# Approximate values from a learned model for real and hypothetical materials

- Fe₆Ti₃Y₆La₅ (C2/m): ML-r²SCAN solar absorptance of an opaque sample 41.4 %
- Pt₂W₄Ca (I4/mmm): ML-r²SCAN reflectance (λ = 450 nm) 53.2 %